Machine-learning estimates, not calculations

Within ML-estimated r²SCAN+rVV10, a β′-NbRu(101)/hexagonal AlN(11-20) junction (remark: this method failed a lab check: work of separation) is found to have a work of interfacial separation of 2.92 J/m2.
Within ML-estimated r²SCAN+rVV10, a hexagonal Ti2AlC(0001)/enargite-type Cu3PSe4(110) junction (remark: this method failed a lab check: work of separation) is found to have a work of interfacial separation of 3.39 J/m2.